Read every value below as a machine-learned estimate of what the stated method would give, not as a calculation or measurement. Some random noise has been added.

The separation energy per unit area (after relaxation, impurity kept on the side that minimizes the energy) obtained with surrogate r2SCAN+rVV10 for the Os(0001)/fluorite-type PbF2(110) stack with 7.1 O atoms per square nanometre between the layers (remark: this method failed a lab check: a work of adhesion's change between two substrates) is 0.48 J/m².
The surrogate r2SCAN prediction for the relaxed work of separation (cost per unit area of detaching the film, with the impurity on the more favourable face) of an interface holding Cr at 1/2 monolayer coverage between Ir(001) and scheelite-type LiYF4(112) (remark: not checked against measurements) is 0.9 J/m².
We consider NiAl(110)/ζ-Fe2N-type Mo2C(111) with O at a dose of 4.1e14 cm^-2 between film and substrate (remark: not checked against measurements), for which the surrogate r2SCAN relaxed work of separation is 1.5 J/m2.
If surrogate r2SCAN+rVV10 is used for the Bi(0001)/rutile-type SiO2(110) interface after the addition of Si at 8.7 atoms per nm² (remark: this method failed a lab check: a work of adhesion's change between two substrates), the resulting relaxed separation energy per unit area is about 0.7 J/m².
